Estimates for ideal, clean interfaces

- BiOCl(001) [P4/nmm] on an AgScSe₂(101̄0) [P3̄m1] substrate: ML-predicted r2SCAN+rVV10 work of separation W_sep 0.3 J/m2
- MoGe₂(001) [Pnma] on a Ru(101̄0) [P6₃/mmc] substrate: ML-predicted r2SCAN+rVV10 work of separation W_sep 4.5 J/m2
- I4/mmm ZrAl3(001) on Fm-3m HoN(100): ML-predicted r2SCAN+rVV10 (remark: this method failed a lab check: work of separation) work of separation W_sep 1.7 J/m2
- AlF₃(0001) [R3̄c] on a SrCaSi(001) [Pnma] substrate: ML-predicted r2SCAN+rVV10 work of separation W_sep 1.6 J/m2
- Ti(101̄1) [P6₃/mmc] on a Ra(110) [Im3̄m] substrate: ML-predicted r2SCAN+rVV10 work of separation W_sep 1.5 J/m2
- SnTe(110) [Fm3̄m] on a RbTbS₂(101̄4) [R3̄m] substrate: ML-predicted r2SCAN+rVV10 work of separation W_sep 0.4 J/m2
- HfMo₂(111) [Fd3̄m] on an YMg(111) [Pm3̄m] substrate: ML-predicted r2SCAN+rVV10 work of separation W_sep 4 J/m2
- Cmcm ZrSi2(010) on Fm-3m ScB12(100): ML-predicted r2SCAN+rVV10 work of separation W_sep 4.1 J/m2